Machine-learning estimates for real and hypothetical materials (not calculations):

We ran ML-RPBE on a (0 1 0) slab of CuSiO3 [Cmme] and found that its adsorption energy of O by RPBE is 3.75 eV.
When Pr3KGe4O13 [P-1] is calculated with ML-DD-r2SCANH (remark: 4f levels left out), the estimated band gap is 6.96 eV.